ScGa3 [P63/mmc] by ML-r²SCAN → shear modulus 43 GPa
monoclinic AgLi2Na3I6 [C2/m] by ML-r²SCAN → hole mass 1.5 m_e
monoclinic BaSO2 [P21/c] by ML-r²SCAN → static dielectric constant 11
Pt(001)/LiNbO3(11−20) interface by ML-r2SCAN+rVV10 with HSE06 band edges → electron barrier 1.5 eV
triclinic HgGa2Zn3MgSe8 [P-1] by ML-r2SCAN+rVV10 and PBEsol+U → electronic permittivity 7.2
In0.3125Ga0.6875As0.125Sb0.875/GaSb heterojunction grown on GaSb(110) by ML-HSE06+SOC (remark: this method failed a lab check) → electron barrier from the first layer into the second 0.2 eV
amorphous SiO2/HfO2 with a mixed-oxide dipole layer (75% Sr, 25% Mg) by ML-r²SCAN (remark: a learned potential made the glass; this method failed a lab check; the HfO2 is largely crystalline) → threshold shift -1.01 V
Sc5Au4 [P63/mcm], (10-10) surface by an ML model of the study of adsorption in HSE06 (starting from r2SCAN's structures) → adsorption energy of O by HSE06 -3.5 eV
Th5CdAs2S2 [R-3m] by ML-r2SCAN+rVV10 → bulk modulus 99 GPa
Ga0.0625In0.9375As/In0.1875Al0.625Ga0.1875P heterojunction grown on InP(001) by ML-HSE06+SOC (remark: this method failed a lab check) → hole barrier from the first layer into the second 0.6 eV
TaSi2(10-10) [P6422]/C(110) [Fd-3m], coincidence cell 3 by ML-r2SCAN+rVV10 with HSE06 band edges (remark: this method failed a lab check) → electron barrier 4.3 eV
tetragonal Co2Rb3F7 [P41] by ML-r2SCAN+U+rVV10 → hole mass 40 m_e
Al0.6875In0.3125Sb/Al0.625Ga0.375As0.0625Sb0.9375 heterojunction grown on GaAs(001) by ML-HSE06+SOC (remark: this method failed a lab check) → electron barrier from the first layer into the second 0.1 eV
film of crystalline HfReC2 on Al2O3 by ML-r²SCAN (remark: a learned potential made the glass) → unrelaxed work of separation 1.6 J/m²
a-Ca0.64Hf0.36O0.923N0.291 by ML-r2SCAN with HSE06's shift (remark: a learned potential made the glass; this method failed a lab check) → estimated Tauc gap 3.7 eV
triclinic MoSc2CuO6 [P1] by ML-HSE → electronic permittivity 5.3
orthorhombic titanium orthosilicate (TiSiO4) [Cmmm], pair of Si_Ti and Ti_Si antisite defects, charge: 0 by ML-r²SCAN → energy to exchange two nearby atoms 0.3 eV
triclinic Ni2CuSeO6 [P1] by ML-HSE → electronic permittivity 4.7
triclinic ZnRh3C [P-1], (113)-oriented surface by ML-r²SCAN → work function 4.9 eV
ZrTiPd6 [P4/mmm], (001) surface by ML-RPBE → adsorption energy of C by RPBE 2.6 eV
La0.5Bi0.5Al0.25Sc0.75O3/SrTiO3 on SrSnO3(001) by an ML model of a dielectric-dependent hybrid+SOC (remark: this method failed a lab check) → hole barrier from the first layer into the second 0.3 eV
MoO2(10-1) [P21/c]/GeTe(11-20) [R3m] by ML-r2SCAN+rVV10 with HSE06 band edges (remark: this method failed a lab check) → electron barrier 0.8 eV
Pnma Ru2Si(001) on Pnma GdScO3(001) by ML-r2SCAN+rVV10 (remark: this method failed a lab check) → work of separation 2.0 J/m²
tetragonal Pb2Ca2Ru4NCl [I4/mmm] by ML-r²SCAN → estimated band gap 0.0 eV